These calculated values have been blurred a little, so none is exact

According to approximate HSE06, the (Sn_Hf + N_O) complex in monoclinic HfO2 [No. 14] has a (+1/-1) transition level above the valence band of 1.56 eV.